ML-r²SCAN+rVV10 shifted to the HSE06 gap predicts that C18H34N4O10U (P-1) has a direct absorption edge (α = 1 μm⁻¹) of 3.96 eV.
ML-r²SCAN predicts that delafossite YbAgO₂ has a predicted V(∂Eg^dir/∂V) of -0.46 eV.